Machine-learning estimates, not calculations

## monoclinic HfO2 [P21/c], substitutional S on the O sublattice next to a Cr atom at an interstitial site
surrogate HSE06 results
remark: shallow levels aren't counted
transition level above valence band (+7/+5): 0.89 eV